Estimates for ideal, clean interfaces

{"formula": "hexagonal niobium nitride (10-10) on a barium calcium tungstate (110) substrate", "xc": "estimated r2SCAN+rVV10", "remark": "this method failed a lab check: work of separation", "interfacial work of separation [J m⁻²]": 1.78}
{"formula": "palladium(100) on a titanium aluminide (001) substrate", "xc": "estimated r2SCAN+rVV10", "interfacial work of separation [J m⁻²]": 6.18}
{"formula": "barium tritelluride (101) on a cadmium telluride (111)A substrate", "xc": "estimated r2SCAN+rVV10", "interfacial work of separation [J m⁻²]": 0.43}
{"formula": "CuAu(101) on scheelite-structured hafnium germanate (001)", "xc": "estimated r2SCAN+rVV10", "remark": "this method failed a lab check: a work of adhesion's change between two substrates", "interfacial work of separation [J m⁻²]": 0.75}
{"formula": "niobium diboride (0001) on a Pt2Si3(0001) substrate", "xc": "estimated r2SCAN+rVV10", "interfacial work of separation [J m⁻²]": 4.39}
{"formula": "Fm-3m NaCl(100) on R-3m RbNdSe2(10-11)", "xc": "estimated r2SCAN+rVV10", "interfacial work of separation [J m⁻²]": 0.2}
{"formula": "chrome carbide (001) on a PtSb(10-10) substrate", "xc": "estimated r2SCAN+rVV10", "interfacial work of separation [J m⁻²]": 2.49}
{"formula": "Sr(111) on Zr-ended Zr2SnC(0001) (211 MAX structure)", "xc": "estimated r2SCAN+rVV10", "remark": "this method has passed no lab check, and failed one on pairs that react", "interfacial work of separation [J m⁻²]": 1.64}
{"formula": "polonium(100) on a Zr9S2(001) substrate", "xc": "estimated r2SCAN+rVV10", "interfacial work of separation [J m⁻²]": 3.18}
{"formula": "scandium dodecaboride (110) on a Zr5Te4(100) substrate", "xc": "estimated r2SCAN+rVV10", "interfacial work of separation [J m⁻²]": 1.29}
{"formula": "Pmmn Cu3Al(100) on C2/m TaSb2(001)", "xc": "estimated r2SCAN+rVV10", "interfacial work of separation [J m⁻²]": 2.75}
{"formula": "zinc(0001) on V-terminated A15-structured trivanadium silicide (001)", "xc": "estimated r2SCAN+rVV10", "remark": "this method has passed no lab check, and failed one on pairs that react", "interfacial work of separation [J m⁻²]": 2.97}